Predictions of a model fitted to DFT for known or invented materials (not first-principles results)

1. orthorhombic CaLaSi3 [Fmmm, No. 69]: ML-DFT (PBEsol) net spin moment 0.000 μB per atom
2. PbHg2F6 [Immm]: ML-r2SCAN meta-GGA VB1–VB2 splitting 0.730 eV
3. monoclinic CaAu2F8 [P21/c, No. 14], at T = 300 K: ML-r2SCAN meta-GGA phonon frequency below which 90% of the heat is carried 126 cm-1
4. Fe3Si4SnPt20 [I4/mmm]: ML-r2SCAN meta-GGA transverse sound velocity 2.17 km s⁻¹